Estimates from a network trained on simulations:

## AlSb(110)–Er$_2$Pt interface
ML-r²SCAN with HSE06 band edges results
remark: this method failed a lab check; 4f levels left out
φ$_{Bn}$: 0.7 eV

## Ta$_2$Ru (I4/mcm, tetragonal), (332) slab
ML-DFT-r2SCAN results
surface energy: 2.8 J m-2

## Co$_3$MoS$_8$ (Cm, monoclinic)
ML-r²SCAN+rVV10 results
bulk modulus B: 67 GPa

## NaPuO3 (#62), Na on the Pu site, Δμ at the growth limit of lowest defect ΔH_f
ML-r²SCAN with HSE06 band edges results
remark: further charges may be stable
formation energy for E$_F$ in the middle of the band gap: 3.2 eV

## BaFe–amorphous Al$_2$O$_3$ interface
ML-DFT-r2SCAN results
remark: a learned potential made the glass
rigid work of separation: 2.0 J m-2

## SrCdGa$_4$O$_8$ (Imm2, orthorhombic)
ML-r²SCANh results
ε(0): 14

## SrLaMg$_4$V$_4$Pd$_4$ (I$\bar{4}$m2, tetragonal)
ML-DFT-r2SCAN results
rigidity modulus: 31 GPa

## cubic NdSe(100) on top of trigonal SnSe$_2$(0001)
ML-r²SCAN+rVV10 results
remark: this method failed a lab check
work of separation: 1.7 J m-2